Estimates, from a fitted model

ML-estimated band gap [eV]:
Nb2B0.6Bi1.4PbO9, 3.20
Cs3Cu4S4, 2.22
CBa2Fe2N3, 0.82
PbZrSNCl, 1.95
Cmcm KBaLaSe3, 3.03
C0.99N0.01, 4.60
Nd5As2S9Cl3, 2.50
MoSe1.01O0.99, 1.45
I-43d Sr3Se4, 1.79
Ba2Ge0.96Tl0.04, 0.56
Te3Br, 0.93
K2AuC2, 2.58
Pnma TiSe1.9S0.1, 0.07
Ge3Bi0.5Sb1.5Te6, 0.39
Eu0.96Sr0.04O, 1.13
Mg2.96Sr0.04N2, 2.94
P4/mnc K0.5Tl1.5TeBr6, 2.25
Ge0.2Pb0.8Te0.28Se0.72, 0.33
Na6La2Cd3Si6S21, 3.17
MnSi2, 0.62
K10Mg4Ge4S17, 3.33
Ca2Zr3O8, 5.26
Ag4CdSi2S7, 2.58
Rb2Sn(PS3)2, 2.67